Estimated by a model fitted to DFT

formula  method  remark  work of separation [J/m^2]
Pm-3m RuAl(100) on P21/m HfTe3(001)  ML-estimated r²SCAN+rVV10  -  3.1
Nb2O5(111) covered by NiAl(110)  ML-estimated r²SCAN+rVV10  this method failed a lab check: a work of adhesion's change between two substrates  1.1
CaO(110) covered by Ni(111)  ML-estimated r²SCAN+rVV10  this method failed a lab check: a work of adhesion's change between two substrates  1.7
hexagonal AlN(10-10)/zircon GdVO4(110)  ML-estimated r²SCAN+rVV10  -  1.6
FeB-type TiB(001)/body-centered cubic Nb(110)  ML-estimated r²SCAN+rVV10  -  4.6
rhombohedral AlF3(0001)/hexagonal MoS2(0001)  ML-estimated r²SCAN+rVV10  -  0.2
P6/mmm TaB2(10-12) on R-3m KPrS2(10-14)  ML-estimated r²SCAN+rVV10  this method failed a lab check: work of separation  1.4
tetragonal Sr2TiO4(001)/zinc-blende AgI(110)  ML-estimated r²SCAN+rVV10  -  0.3
tetragonal Cr5B3(001)/layered perovskite Ca3Ti2O7(100)  ML-estimated r²SCAN+rVV10  this method failed a lab check: work of separation  1.9
cubic LaSb(100)/body-centered cubic K(100)  ML-estimated r²SCAN+rVV10  -  0.4
hexagonal Sr3GaN3(0001)/rhombohedral Bi2GeTe4(0001)  ML-estimated r²SCAN+rVV10  -  0.6
hexagonal Pt2Si3(0001)/CrB-type TaB(001)  ML-estimated r²SCAN+rVV10  -  3.9